Surrogate-model predictions

## alpha-alumina in R-3c, no. 167, Hf substitutional on Al next to a Ca substitutional on Al (Hf(Al)–Ca(Al))
ML-estimated HSE06 results
complex binding energy (isolated defects minus complex) for Ca(Al)× + Hf(Al)• ⇌ (Ca(Al)–Hf(Al))•: 0.4 eV